Neural-network predictions for real and hypothetical materials.

[ML-HSE06+SOC] junction between Zn0.875Cd0.125Se0.6875Te0.3125 and InAsP (50% P), strained to In0.8125Al0.1875As (001) (remark: this method failed a lab check): Ec(second layer) - Ec(first layer) = -0.57 eV
[ML-HSE06+SOC] junction between aluminum phosphide and AlAsSb (50% Sb), strained to GaAs (001) (remark: this method failed a lab check): Ec(second layer) - Ec(first layer) = 0.37 eV